Machine-learning estimates for real and hypothetical materials (not calculations):

We ran ML-r2SCAN+rVV10 with HSE06 band edges on a Mn-on-Ga substitution (Mn_Ga) in monoclinic Rb₃Ga₂P₃ in P2₁/m, no. 11 (under the most favorable growth conditions for the defect) (remark: further charges may be stable) and found that its defect formation enthalpy with the Fermi energy at midgap is 0.23 eV.